Estimates for ideal, clean interfaces

Formula; Functional; Remark; Result
Pm-3m CuAu3(100) on Fd-3m NdMg2(100); estimated r2SCAN+rVV10; -; work of separation (WoS) 2.78 J/m^2
P63/mmc MnAs(10-10) on P63mc MoN(10-11); estimated r2SCAN+rVV10; -; work of separation (WoS) 1.96 J/m^2
film of vanadium diboride (10-11) on LaCu2 (10-10); estimated r2SCAN+rVV10; -; work of separation (WoS) 3.17 J/m^2
film of nickel germanide (101) on gallium germanium telluride (0001); estimated r2SCAN+rVV10; this method failed a lab check: work of separation; work of separation (WoS) 0.77 J/m^2
vanadium (110) coating on ceria (111); estimated r2SCAN+rVV10; this method failed a lab check: a work of adhesion's change between two substrates; interfacial cleavage energy 3.47 J/m^2
film of AuZn (111) on gold (111); estimated r2SCAN+rVV10; -; work of separation (WoS) 2.16 J/m^2
film of titanium (0001) on praseodymium niobate (22-1); estimated r2SCAN+rVV10; this method failed a lab check: work of separation; work of separation (WoS) 2.61 J/m^2
Fm-3m PaN(100) on Fd-3m Bi2Ir2O7(100); estimated r2SCAN+rVV10; -; work of separation (WoS) 4.37 J/m^2
film of diyttrium carbide (0001) on tin (110); estimated r2SCAN+rVV10; -; work of separation (WoS) 2.38 J/m^2
Imma BaAg2(011) on C2/m Ga2O3(100); estimated r2SCAN+rVV10; this method failed a lab check: work of separation; work of separation (WoS) 0.85 J/m^2
film of platinum(II) sulfide (101) on indium tantalate (11-1); estimated r2SCAN+rVV10; -; work of separation (WoS) 1.19 J/m^2
film of ScPd3 (100) on potassium (100); estimated r2SCAN+rVV10; -; work of separation (WoS) 1.36 J/m^2
strontium (111) coating on calcium tungstate (112); estimated r2SCAN+rVV10; this method failed a lab check: a work of adhesion's change between two substrates; interfacial cleavage energy 0.91 J/m^2
P63/mmc Ta2AlC(0001) on Fm-3m LaH2(111); estimated r2SCAN+rVV10; -; work of separation (WoS) 2.48 J/m^2
film of YNi2 (111) on scandium antimonide (100); estimated r2SCAN+rVV10; -; work of separation (WoS) 2.02 J/m^2
film of SrNiF6 (11-20) on cesium bromide (100); estimated r2SCAN+rVV10; -; work of separation (WoS) 0.38 J/m^2
yttrium (0001) coating on molybdenum mononitride (10−11); estimated r2SCAN+rVV10; this method has passed no lab check, and failed one on pairs that react; interfacial cleavage energy 3.55 J/m^2
film of titanium disilicide (010) [Cmcm] on lanthanum dihydride (111); estimated r2SCAN+rVV10; -; work of separation (WoS) 2.37 J/m^2
Fm-3m Fe3Si(111) on I4/mmm Gd2BiO2(101); estimated r2SCAN+rVV10; -; work of separation (WoS) 2.44 J/m^2
aluminum (111) coating on Sr-terminated strontium molybdate(IV) (001); estimated r2SCAN+rVV10; this method has passed no lab check, and failed one on pairs that react; interfacial cleavage energy 1.03 J/m^2
film of zinc oxide (10-10) on strontium selenide (100); estimated r2SCAN+rVV10; -; work of separation (WoS) 0.9 J/m^2
film of platinum monogermanide (001) on cubic strontium zirconate (100); estimated r2SCAN+rVV10; this method failed a lab check: work of separation; work of separation (WoS) 1.15 J/m^2
I41/amd YVO4(100) on P-421m BaSe3(100); estimated r2SCAN+rVV10; -; work of separation (WoS) 0.38 J/m^2
Fm-3m KH(100) on F-43m ZnSe(100); estimated r2SCAN+rVV10; -; work of separation (WoS) 0.81 J/m^2